Surrogate-model predictions

Compound & Theory & Remark & Result \\
\hline
R-3m MgB9N(0001) on C2/c Ta2O5(100) & ML-r2SCAN+rVV10 & - & ideal work of separation (W_sep) 1.7 J/m² \\
cubic V3Ge(110)/cubic HoTl(111) junction & ML-r2SCAN+rVV10 & - & ideal work of separation (W_sep) 3.2 J/m² \\
hexagonal Ta3AlC2(0001)/4H SiC(0001)A junction & ML-r2SCAN+rVV10 & this method failed a lab check: work of separation & ideal work of separation (W_sep) 5.4 J/m² \\
Tl(0001) on CaSnO3(001) (orthorhombic perovskite structure) & ML-r2SCAN+rVV10 & this method failed a lab check: a work of adhesion's change between two substrates & separation work 0.8 J/m² \\
cotunnite-type BaH2(001)/cubic Tl2PtCl6(111) junction & ML-r2SCAN+rVV10 & - & ideal work of separation (W_sep) 0.6 J/m² \\
hexagonal HfB2(11-20)/triclinic HfZrO4(101) [baddeleyite (-101)] junction & ML-r2SCAN+rVV10 & this method failed a lab check: work of separation & ideal work of separation (W_sep) 3 J/m² \\
L12 VRh3(110)/γ-Ni(100) junction & ML-r2SCAN+rVV10 & - & ideal work of separation (W_sep) 4.5 J/m² \\